compound & space group & method & remark & result \\
\hline
amorphous Ge39As27Se34 & - & ML-DFT-r2SCAN & a learned potential made the glass & low-frequency dielectric constant 18.0 \\
As$_{2}$Te$_{3}$O$_{11}$ & P-1, #2 & ML-r2SCAN+rVV10 & - & elastic shear modulus 27.4 GPa \\
In$_{4}$Pt$_{4}$Ba(10-10) & P6$_{3}$/mmc, #194 & ML-DFT-r2SCAN & - & work function 3.33 eV \\
Ni$_{3}$Ru$_{3}$Si$_{2}$(01-18) & R3m, #160 & ML-DFT-r2SCAN & - & r²SCAN adsorption energy of S -2.28 eV \\